Approximate values from a learned model for materials that may not exist (not simulated directly).

crystal  symmetry  case  functional  remark  result
Li3La2YS6  C2/m, #12  -  ML-r2SCAN meta-GGA  -  electron effective mass m* 0.6 m0
amorphous As20Ga11Se30Te39  -  -  an ML model of a learned potential  -  density (d) 5.0 g/cm3
Ba2TiOF6  Cc, #9  -  ML-r²SCAN+U  -  G-modulus 30 GPa
Hg0.6875Zn0.3125S/GaAs on GaSb(001)  -  -  ML-HSE06+SOC  this method failed a lab check  E_c(second layer) - E_c(first layer) 0.4 eV
Im-3m Li(110) on R32 Ga7Te10(01-12)  -  -  ML-r²SCAN+rVV10 with HSE06 band edges  this method failed a lab check  n-type Schottky barrier height 0.5 eV
Ba2ZrTiFe6Bi6O24  P1  at 300 K  ML-r²SCAN+U  -  lattice thermal conductivity without isotope scattering 1.6 W/m-K
Ta2Al4HO11  I-4, #82  -  ML-r2SCAN meta-GGA  -  formation enthalpy -3.0 eV/atom
junction between InAlP (In fraction 0.6875) and AlAsP (P fraction 0.625), strained to GaAs (001)  -  -  ML-HSE06+SOC  this method failed a lab check  E_c(second layer) - E_c(first layer) -0.4 eV
largely disordered thallium in contact with a-Al2O3  -  -  ML-r2SCAN meta-GGA  a learned potential made the glass; this method failed a lab check  effective workfunction Φ_eff 3.8 eV
ZrTiN2(01-15) surface  R-3m, #166  -  ML-BEEF-vdW, on RPBE's structures  -  energy of adsorption E_ad of oxygen at the BEEF-vdW level -1.3 eV
NaTi2Zr4Bi2(0 0 1) surface  I4/mmm, #139  -  ML-r2SCAN meta-GGA  -  workfunction 2.1 eV
hafnium germanate (001) [I4_1/a] on top of titanium dioxide (100) [P4_2/mnm]  -  -  ML-r²SCAN+rVV10  this method failed a lab check  ideal work of separation (W_sep) 1.3 J/m2